Approximate values from a learned model for possibly hypothetical materials:

ScPt on Ga2AsSb(001) was studied in ML-DFT-r2SCAN, where its interface energy equals 0.39 J/m².
Lu/c-BN(001) was studied in ML-DFT-r2SCAN, where its interface energy equals 0.54 J/m².
Within ML-DFT-r2SCAN, RuAl/ZnO(000-1) is found to have an interface energy of -0.92 J/m².
FeSn/CdZnTe2(001) was studied in ML-DFT-r2SCAN, where its interface energy equals 1.23 J/m².